Formula  Symmetry  System  Theory  Remark  Result
silicon yttrium titanium oxynitride glass (Si0.9Y0.08Ti0.02O1.021N0.626)  -  -  an ML model of a learned potential  -  ρ 2.84 g/cc
C18H28F2O9  C2, monoclinic  -  ML-r2SCAN+rVV10  -  estimated bandgap energy 5.19 eV
Sr2GeSiP4  I-4, tetragonal  oxygen incorporated on the phosphorus sublattice  ML-r2SCAN with HSE06 band edges  further charges may be stable  trap level Et − Ev (+1/0) 0.95 eV
ZrCu/ZrO2 interface  -  -  ML-r²SCAN  a learned potential made the glass; this method failed a lab check  effective work function (EWF) 3.73 eV
Ti2SnO5  P21/c, monoclinic  native titanium interstitial, at the defect's most favorable μ limit  ML-r2SCAN with HSE06 band edges  further charges may be stable  E_form (EF at midgap) 2.37 eV
AlOsSbO6  P42nm  -  ML-r2SCAN and HSE06  -  electronic part of the relative permittivity (εel) 4.88
Ba2IrGa6  P-3m1  -  ML-r²SCAN  -  shear modulus 28.5 GPa
NaLi4CuCo3Si3O12  Pc, monoclinic  -  ML-HSE06  -  electronic part of the relative permittivity (εel) 2.97
TlAl(YO3)2  R-3, rhombohedral  -  ML-r²SCAN  -  ΔEf -2.90 eV atom⁻¹
BaSb2O(BO3)2  Pnma, orthorhombic  -  ML-r²SCAN  -  estimated bandgap energy 3.58 eV
Ca2P2PtCO11  P-3, trigonal  -  ML-PBE0  -  electronic part of the relative permittivity (εel) 3.09
MoNi3 on BeTe(001)  -  -  ML-r²SCAN  -  specific interface energy γi 1.34 J/m²